A fitted model's guesses for materials that may not exist.

- CaSc16Si18Y (P4/m): ML-r2SCAN shear modulus G 71 GPa
- amorphous Se52Ti26Al22 oxide: ML-r2SCAN+rVV10 (remark: a learned potential made the glass) mass density (ρ) 3.84 g/cm3
- non-crystalline arsenic-antimony-selenium (28 at.% As, 21 at.% Sb and 51 at.% Se): ML-r2SCAN+D3 (remark: a learned potential made the glass) estimated electronic gap not counting tail states 1.50 eV
- BrCd2Cl7Na4 (Pnc2): ML-r2SCAN+rVV10 ΔH_f -1.79 eV per atom
- AgHfSc (Cmcm): ML-r2SCAN incompressibility 93 GPa
- Zr2TiN4 (R-3m): ML-r2SCAN m_h* 0.50 m_0
- non-crystalline Zr26.2Hf5.6Ba3Si2.6O44.5N18.2: ML-r2SCAN with HSE06's shift (remark: a learned potential made the glass; this method failed a lab check) estimated Tauc gap energy E_T 3.52 eV
- InMg3Pd11Sb6 (R-3m): ML-r2SCAN (remark: without LO-TO splitting) maximum zone-center phonon frequency (no LO-TO splitting) 223 cm^-1
- Th4PdCu (I422): ML-r2SCAN incompressibility 79 GPa
- Li5O6Re (C2/m), Ho substituting for Li: ML-r2SCAN with HSE06 band edges (remark: further charges may be stable; 4f levels left out) trap level E_t − E_v (+/0) 3.12 eV
- AsGeIr2 (Pmc21), neutral As monovacancy, μ_As at the As-rich limit: ML-r2SCAN E_f 2.83 eV
- Mo2O7Si (P21/c): ML-r2SCAN+rVV10 estimated electronic band gap 0.05 eV
- MnSn(CaO3)2 (R-3): ML-r2SCAN+U and HSE06 static relative permittivity 20.1
- amorphous Zr56Hf44: ML-r2SCAN (remark: a learned potential made the glass) formation energy 0.11 eV per atom
- O32S7WZn8 (Cmm2): ML-r2SCAN, quasi-harmonic to first order r2SCAN-calculated average linear thermal expansivity at room temperature 13.0 ppm/°C
- C7H6N4S4 (P-1): ML-r2SCAN+rVV10 electron effective mass 4.9 m_0
- Ti (P63/mmc), dilute Bi solute: ML-r2SCAN enthalpy of dissolution of the solute from its elemental form -0.36 eV
- P63/mmc Ti3AlC2(0001) on Imma Zn2SnO4(001) [spinel (100)]: ML-r2SCAN+rVV10 (remark: this method failed a lab check) work per unit area to separate the interface into two free surfaces 4.07 J/m²
- Na2BrF4 (P21/c): ML-r2SCAN shear modulus G 12.5 GPa
- Bi2Mg2Mn7 (C2/m): ML-r2SCAN estimated electronic band gap 0.00 eV
- Pt2Si (100) grown on rhombohedral Al2O3 (0001): ML-r2SCAN+rVV10 (remark: this method failed a lab check) work per unit area to separate the interface into two free surfaces 1.09 J/m²
- (11-1) Al31BGe16S16 surface (P2), from the bulk band edges: ML-r2SCAN+rVV10 ionization energy 5.24 eV
- interface of β-AlGa0.5In0.5O3 with β-Ga1.75In0.25O3 (substrate: β-Al0.75Ga1.25O3(−201)): an ML model of a dielectric-dependent hybrid with spin–orbit coupling (remark: this method failed a lab check) VBO (β-AlIn0.5Ga0.5O3 − β-In0.25Ga1.75O3) 0.10 eV
- Ac3NSe3 (Im-3m): ML-HSE06 estimated electronic band gap 1.79 eV